Machine-learning estimates, not calculations

At the estimated HSE06 level, a Mn atom at an interstitial site beside As at an O site in polar orthorhombic HfO2 (remark: shallow levels aren't counted) shows a +4/+3 charge-state transition energy above the VBM of 1.86 eV.
According to ML-HSE06, one Sb atom in place of a host Ga atom immediately neighbouring interstitial Mn in wurtzite GaN (remark: shallow levels aren't counted) has a transition level above valence band (+1/0) of 3.14 eV.
According to surrogate HSE06, the Al_C-F_C complex in 4H-SiC (P63mc) (remark: shallow levels aren't counted) has a +1/0 level relative to the VBM of 1.46 eV.
According to estimated HSE06, the C_Zr-Cd_Zr complex in monoclinic ZrO2 (P21/c) (remark: shallow levels aren't counted) has a ε(+2/+1) above the valence band maximum of 0.41 eV.
At the ML-HSE level, As on Si's site next to interstitial vanadium (V, which isn't a vacancy) in diamond cubic Si (Fd-3m) (remark: shallow levels aren't counted) shows a transition level above valence band (+1/0) of 0.82 eV.
At the ML-estimated HSE06 level, the Cu_Al-F_i complex in α-Al2O3 (R-3c) (remark: shallow levels aren't counted) shows a ε(+2/+1) − E_V of 0.16 eV.
At the ML-HSE06 level, the Fe_La-Y_La complex in hexagonal La2O3 (remark: shallow levels aren't counted) shows a (+2/+1) level measured from the valence band maximum of 0.54 eV.
At the estimated HSE06 level, Hf on In's site next to Sb on In's site in In0.5Ga0.5As, with In and Ga in alternate (001) planes (the real alloy is mostly random) (remark: shallow levels aren't counted) shows a +3/+1 ionization level above the VBM of 0.53 eV.
At the ML-HSE06 level, Ga occupying one Zn site directly beside interstitial F in wurtzite ZnO (remark: shallow levels aren't counted) shows a ε(+1/0) above the valence band maximum of 0.03 eV.
According to ML-predicted HSE06, a complex of Nb substituting for Si and C on the O sublattice at nearest-neighbour separation in α-quartz SiO2 (remark: shallow levels aren't counted) has a transition level above valence band (0/-1) of 4.54 eV.
At the ML-HSE06 level, a C atom occupying an O site paired with a Nb atom occupying a Hf site in hafnon (HfSiO4) (remark: shallow levels aren't counted) shows a ε(-1/-2) above the valence band maximum of 5.16 eV.
According to estimated HSE06, nitrogen at an oxygen site next to an iron atom at an interstitial site in rock-salt MgO (remark: shallow levels aren't counted) has a +3/+2 ionization level above the VBM of 0.67 eV.